Estimates, from a fitted model

Subject: GeO$_{0.25}$S$_{1.75}$ ML-estimated shear modulus
Hi, the value is 15.4 GPa.
Right, the ML-estimated shear modulus of Ba$_2$BeAs$_2$ is 23.4 GPa.
Table 1. Selected properties of CaNiF$_4$. ML-estimated shear modulus: 40.0 GPa
Typical value at room temperature, ML-estimated isotropic shear modulus of B$_8$N: 200 GPa
Properties of NaAlGe3O8
ML-estimated shear modulus μ: 35.2 GPa